Formula	Space group	Theory	Remark	Highest optical phonon frequency at Γ [cm^-1]
Ba7Ca5	#65	ML-DFT-r2SCAN	without LO-TO splitting	150
Tb2NiSn4O12	Cc	ML-DFT-r2SCAN	without LO-TO splitting	692
Zn(CH4N2S)2(SCN)2·2H2O	#2	ML-r²SCAN+rVV10	without LO-TO splitting	3690
Rb3PuCl6	#14	ML-r²SCAN+U+rVV10	without LO-TO splitting	251
MgGaTe4Pd16	#71	ML-DFT-r2SCAN	without LO-TO splitting	226
Mg3ZnSnAs3P	Pmn21	ML-r²SCAN+rVV10	without LO-TO splitting	338
Gd4Y2Pb3S12	P-1	ML-DFT-r2SCAN	without LO-TO splitting	318
ordered Cd0.5Zn0.5S2	#19	ML-r²SCAN+rVV10	without LO-TO splitting	490
NaBaAlF6	P3	ML-DFT-r2SCAN	without LO-TO splitting	624
Mg12Cd2HgS15	#121	ML-r²SCANh	without LO-TO splitting	389
Ba3SrTa2O9	#9	ML-DFT-r2SCAN	without LO-TO splitting	827
BTaO4	#13	ML-DFT-HSE06	without LO-TO splitting	1099
Na2NpO4	Pbam	ML-DFT-r2SCAN	without LO-TO splitting	715
ZnScNb2N5	C2/m	ML-DFT-r2SCAN	without LO-TO splitting	818
RbGeAlF6	#62	ML-DFT-r2SCAN	without LO-TO splitting	688
Ba4SbPO	#107	ML-r²SCAN+rVV10	without LO-TO splitting	287